Machine-learning estimates, not calculations

The H interstitial as a nearest neighbour of a single P atom replacing Hf in baddeleyite-type HfO2 was studied in surrogate HSE06, where its energy gain upon P_Hf(-1) + H_i(-1) → P_Hf–H_i(-2) equals 0.99 eV. Within ML-HSE06, the Ga_Cd-Li_i pair in zinc-blende CdTe (F-43m) is found to have a binding energy (positive if they attract) (Ga_Cd(+1) + Li_i(+1) → Ga_Cd–Li_i(+2)) of -0.32 eV. Within surrogate HSE06, the 1NN complex of the C-on-O substitution with Ca on the Zr sublattice in Hf0.5Zr0.5O2 in hafnia's polar orthorhombic form, with Hf and Zr in alternate (001) planes is found to have a binding energy (Fermi level at mid-gap) of 2.05 eV. Within surrogate HSE06, the In monovacancy and substitutional Fe on the Ga site on neighbouring sites in In0.5Ga0.5As, with In and Ga in alternate (001) planes (the real alloy is mostly random) is found to have an energy gain upon Fe_Ga(0) + v_In(-1) → Fe_Ga–v_In(-1) of 0.25 eV. As substituting for Al in the first coordination shell of a vacancy on the Al sublattice in w-AlN was studied in ML-HSE06, where its fixed-charge binding energy for As_Al(+2) + v_Al(-3) → As_Al–v_Al(-1) equals 3.54 eV. Cu at an interstitial site with a single S atom replacing Se as its nearest neighbour in 2H-WSe2 was studied in ML-predicted HSE06, where its neutral binding energy equals 0.04 eV. Within surrogate HSE06, the nearest-neighbour pair of substitutional C on the O site and the Hf-on-Ge substitution in rutile GeO2 is found to have an energy gain upon C_O(+6) + Hf_Ge(0) → C_O–Hf_Ge(+6) of 0.21 eV. Within estimated HSE06, Si on Zn's site next to interstitial Be in wurtzite ZnO is found to have a complex binding energy with E_F at mid-gap of -1.74 eV. Sn on Hf's site next to Sr on Si's site in hafnon, HfSiO4 was studied in ML-estimated HSE06, where its charge-conserving binding energy for Sn_Hf(0) + Sr_Si(-2) → Sn_Hf–Sr_Si(-2) equals 0.52 eV. Within surrogate HSE06, the Be_Al-Ta_Al pair in B3 AlAs is found to have a binding energy (positive if they attract) (between neutral defects) of 1.79 eV. Within surrogate HSE06, a complex of an interstitial Li atom and one Ti atom in place of a host Mo atom at nearest-neighbour separation in 2H-MoS2 is found to have a binding energy (positive if they attract) (between neutral defects) of 1.75 eV. Within surrogate HSE06, O on the Al sublattice adjacent to the Li interstitial in α-Al2O3 is found to have a pair binding energy at total charge -3 of 3.4 eV.